Calculated results with some random noise added

| Formula | System | Functional | Remark | Ε(+1/-1) referenced to the valence band edge [eV] |
|---|---|---|---|---|
| α-quartz SiO2 | Ge at a Si site paired with a K interstitial | approximate HSE06 | the host may rearrange around Ge_Si–K_i(-1) | 4.91 |